Estimated by a model fitted to DFT

Pd(111) on a Ba2ZnAs2(110) substrate | ML-estimated r2SCAN+rVV10 (remark: this method failed a lab check: work of separation) | ideal work of separation: 1.59 J/m2